According to ML-r²SCAN+U shifted to the HSE06 gap, lanthanum(III) formate (No. 160) has a refractive index n in the crystallographic c direction at λ = 589 nm of 1.68.
At the ML-r²SCAN+rVV10 level, non-crystalline In26.9Ga7.9Zn6.6O58.7 (remark: a learned potential made the glass) shows an average number of nearest neighbors per cation of 5.21.
According to ML-DFT-r2SCAN, Al3MnHf4 (No. 123) has an ε2 at 1 eV excluding the intraband (Drude) term of 33.0.
According to ML-HSE06 + SOC, the Al0.0625Ga0.9375As0.5625Sb0.4375–InxGa1−xAs (x = 0.5625) heterointerface on InP(001) has an estimated Eg(Al0.0625Ga0.9375As0.5625Sb0.4375) of 0.77 eV.
According to ML-DFT-r2SCAN, Cu2PdSc (No. 63) has a ratio of absorption cross-section to particle volume for a small sphere suspended in water at wavelengths of 400 to 700 nm of 14.7 μm²/μm³.
According to ML-r²SCAN shifted to the HSE06 gap, ZnSnAs2O8 (No. 12) has an estimated energy difference ΔE (absorption onset minus band gap) of 0.762 eV.
At the ML-DFT-r2SCAN level, Au3AgSc (No. 8) shows an ε2 at 5 eV excluding the intraband (Drude) term of 7.73.
According to ML-r²SCAN+U, SnNi6O8 (No. 225) has a μ0M of 0.006 T.